# Predictions of a model fitted to DFT for real and hypothetical materials (not simulated directly)

Crystal, Symmetry, System, Method, Ionization potential [eV]
(10-2) triclinic AgNiO8V2 surface, "P-1, No. 2", from the bulk band edges, ML-DFT-r2SCAN, 7.41
(001) triclinic F6GaPt surface, "P-1, No. 2", from the bulk band edges, ML-DFT-HSE06, 9.79
CaAl2ZnCd3S8, Pmm2, "(100) surface, from the bulk band edges", ML-DFT-HSE06, 6.58
(101) tetragonal Ca2LaN4P surface, "I-42m, No. 121", from the bulk band edges, ML-DFT-HSE06, 2.58
SrZnS2, Pnma, "(201) surface, from the bulk band edges", ML-DFT-HSE06, 5.56
(001) monoclinic N2Te3Y4 surface, "P2_1/c, No. 14", from the bulk band edges, ML-r²SCAN+rVV10, 5.32
(20-1) monoclinic Ag9Cs2S6Tl surface, "Cm, No. 8", from the bulk band edges, ML-DFT-HSE06, 4.65
(001) orthorhombic AuBiK2 surface, "Cmcm, No. 63", from the bulk band edges, ML-DFT-HSE06, 3.32